Output of a DFT surrogate for possibly hypothetical materials (not simulated directly)

[ML-r²SCAN] Au5Nb4 (C2): E_f = -0.15 eV per atom